Estimated by a model fitted to DFT

MgCu2-type ScNi2(111) on top of cubic LaMg2(111)
functional: ML-predicted r2SCAN+rVV10
W_sep: 3 J/m²

tetragonal SrNb4O6(001) on top of tetragonal TaMoN(001)
functional: ML-predicted r2SCAN+rVV10
W_sep: 2.5 J/m²